ML estimates

We ran ML-r²SCAN+rVV10 with HSE06 band edges on F-43m BAs(110) on R-3c GaBO3(10-11) and found that its valence offset (film less substrate) is 4.23 eV.
We ran ML-r²SCAN+D3 on a-Si–As–Sb–Se–S (6 at.% Si, 45 at.% As, 9 at.% Sb, 12 at.% Se and 28 at.% S) (remark: a learned potential made the glass) and found that its predicted gap without tail states is 1.67 eV.
When a neutral La vacancy (VLa) in Sc6LaS5 (space group C2/m) (lanthanum chemical potential at its upper limit) is calculated with ML-r²SCAN, the defect formation energy is 1.88 eV.
When cubic NdSe(100) deposited on cubic TiPtSn(100) is calculated with ML-r²SCAN+rVV10 (remark: this method failed a lab check), the work of separation is 1.63 J/m².
When the (112) facet of SrLa2Fe2O7 (space group P42/mnm) is calculated with ML-r²SCAN+U, the surface energy is 1.18 J/m².
When the 1L-TiS3/RuAl(110) interface is calculated with ML-r²SCAN+rVV10, the unrelaxed work of separation is 3.17 J/m².
We ran ML-r²SCAN on the As impurity in Al at T = 700 K and found that its free energy of segregation to grain boundaries is -0.47 eV.
We ran ML-r²SCAN on Na2PbMgO4 (space group P2/m) (remark: without LO-TO splitting) and found that its top optical phonon is 542 cm⁻¹.
We ran ML-r²SCAN+rVV10 on the (130) surface of C2H4F2O6Pb2S2 (space group C2/c) and found that its surface energy is 0.38 J/m².
When Ge on Cd's site in BeCd4Si2Ge2P10 (space group P4/nmm) (in the growth that favours it most) is calculated with ML-r²SCAN with HSE06 band edges (remark: further charges may be stable), the formation energy with Fermi level in mid gap is 0.70 eV.
When the (101) facet of Pt4ZnAs (space group Pnma) is calculated with ML-RPBE, the surface energy is 0.85 J/m².
We ran ML-r²SCAN on SrY2S4 (space group I-42d) (300 K) and found that its isotopically pure lattice thermal conductivity is 1.74 W/(m K).
When Y2ZnNi3Sb2O10 (space group P63mc) is calculated with ML-HSE06+D3, the predicted band gap is 3.03 eV.
When the InxGa1−xAs (x = 0.1875)/GaAs1−xPx (x = 0.375) interface on a (110) InP substrate is calculated with ML-HSE06 + SOC (remark: this method failed a lab check), the electron barrier from the first layer into the second is 0.18 eV.
We ran ML-r²SCAN with HSE06's shift on a-Ga–S (33 at.% Ga and 67 at.% S) (remark: a learned potential made the glass; this method failed a lab check) and found that its predicted Tauc gap is 2.45 eV.
We ran ML-r²SCAN+rVV10 on the (100) facet of Ho2PoS2 (space group Immm) and found that its surface energy is 0.62 J/m².
We ran ML-r²SCAN+rVV10 with HSE06 band edges on P63/mmc Ti(10-10) on Pca21 Bi2MoO6(100) (remark: this method failed a lab check) and found that its electron barrier is 0.17 eV.
We ran ML-r²SCAN on Fe–Ni–Si–B amorphous alloy (60 at.% Fe, 14 at.% Ni, 4 at.% Si and 22 at.% B) (remark: a learned potential made the glass) and found that its density is 7.33 g/cm³.
We ran ML-r²SCAN+rVV10 on orthorhombic FeAl6(100) deposited on cubic Mg2Sn(111) (remark: this method failed a lab check) and found that its work of separation is 1.26 J/m².
When AlRhO2 (space group P63/mmc) is calculated with ML-HSE06, the predicted band gap is 0.00 eV.
When Li10Pu2CdPdO14 (space group P21/c) is calculated with ML-r²SCAN+U+rVV10, the predicted band gap is 1.30 eV.
We ran ML-r²SCAN on Ti3Rh5 on AlGaN2(10-10) and found that its interface energy is 1.34 J/m².
We ran an ML model of a dielectric-dependent hybrid + SOC on the NaNbO3/BaHfxGe1−xO3 (x = 0.25) interface on a (001) NaTa0.25Sb0.75O3 substrate (remark: this method failed a lab check) and found that its electron barrier from the first layer into the second is 0.58 eV.
We ran ML-r²SCAN+rVV10 on LiTl3Th2Te6 (space group C2/m) and found that its energy of formation is -1.02 eV per atom.